Surrogate-model predictions for possibly hypothetical materials.

ML-r2SCAN run on AuCuZnGeTe4 (I-4) finished: ion-clamped dielectric constant (r²SCAN) = 16.9
ML-r²SCAN and r²SCAN+rVV10 run on MgScReN4 (magnesium scandium rhenium nitride) (R3) finished: electronic contribution to the dielectric constant = 5.54
ML-r2SCAN run on AuAlSe2 (C2) finished: electronic contribution to the dielectric constant = 6.56
ML-HSE06 run on BiF3In2O3 (P-1) finished: electronic contribution to the dielectric constant = 3.60